Surrogate-model predictions

- LaRh (010) on top of iridium (110): estimated r2SCAN+rVV10 work of separation (WoS) 3.92 J/m^2
- TbMg (100) on top of gallium phosphide (110): estimated r2SCAN+rVV10 (remark: this method failed a lab check: work of separation) work of separation (WoS) 2.48 J/m^2
- Pt$_{5}$Se$_{4}$ (001) on top of PrHg (110): estimated r2SCAN+rVV10 work of separation (WoS) 2.25 J/m^2
- LiPd (10-10) on top of strontium fluoride (111): estimated r2SCAN+rVV10 (remark: this method failed a lab check: work of separation) work of separation (WoS) 0.64 J/m^2
- cubic hafnium oxide (111) on top of lithium selenide (111): estimated r2SCAN+rVV10 work of separation (WoS) 0.65 J/m^2
- P4/nmm ThOS(001) on Pbca ZnSb(100): estimated r2SCAN+rVV10 work of separation (WoS) 0.33 J/m^2
- HfSiS (001) on top of Nb$_{3}$Te (100): estimated r2SCAN+rVV10 work of separation (WoS) 1.58 J/m^2
- zirconium nitride (100) on top of c-BN (100): estimated r2SCAN+rVV10 (remark: this method failed a lab check: work of separation) work of separation (WoS) 2.66 J/m^2
- Ti$_{5}$Se$_{4}$ (110) on top of sodium bromide (100): estimated r2SCAN+rVV10 (remark: this method failed a lab check: work of separation) work of separation (WoS) 0.34 J/m^2
- Al3Sc(111) on AlN(11−20) (wurtzite structure): estimated r2SCAN+rVV10 (remark: this method failed its lab check) interfacial cleavage energy 2.06 J/m^2
- indium (110) on top of Co$_{2}$MnSi (110): estimated r2SCAN+rVV10 work of separation (WoS) 2.2 J/m^2
- ScPd$_{3}$ (100) on top of ThGe (100): estimated r2SCAN+rVV10 work of separation (WoS) 2.98 J/m^2
- gallium fluoride (01-12) on top of scandium niobate (010): estimated r2SCAN+rVV10 work of separation (WoS) 1.26 J/m^2
- zirconium monosilicide (010) on top of BaSiN$_{2}$ (010): estimated r2SCAN+rVV10 (remark: this method failed a lab check: work of separation) work of separation (WoS) 0.61 J/m^2
- I-43d Y2C3(100) on I-42d MgGeP2(001): estimated r2SCAN+rVV10 (remark: this method failed a lab check: work of separation) work of separation (WoS) 2.39 J/m^2
- Ir$_{4}$Si$_{5}$ (001) on top of Ni$_{3}$Ge (100): estimated r2SCAN+rVV10 work of separation (WoS) 4.94 J/m^2
- X2 oxyorthosilicate-type yttrium orthosilicate (−111)/zinc (0001) interface: estimated r2SCAN+rVV10 (remark: this method failed a lab check: a work of adhesion's change between two substrates) interfacial cleavage energy 0.75 J/m^2
- Hf$_{5}$Al$_{3}$N (0001) on top of nickel ditelluride (0001): estimated r2SCAN+rVV10 work of separation (WoS) 2.27 J/m^2
- Fm-3m Pt(111) on Fd-3m HfW2(111): estimated r2SCAN+rVV10 work of separation (WoS) 6.33 J/m^2
- molybdenum disilicide (101) on top of nickel subsulfide (21-31): estimated r2SCAN+rVV10 work of separation (WoS) 1.77 J/m^2
- Pm-3m Cu3Au(111) on P21/m ZrSe3(001): estimated r2SCAN+rVV10 (remark: this method failed a lab check: work of separation) work of separation (WoS) 1.1 J/m^2
- Cr$_{3}$C (010) on top of titanium silicon carbide (0001): estimated r2SCAN+rVV10 work of separation (WoS) 5.93 J/m^2
- Cu$_{2}$ZnGeTe$_{4}$ (001) on top of orthorhombic strontium zirconate (010): estimated r2SCAN+rVV10 work of separation (WoS) 1.14 J/m^2
- tantalum (110) on top of nickel monoaluminide (110): estimated r2SCAN+rVV10 work of separation (WoS) 4.33 J/m^2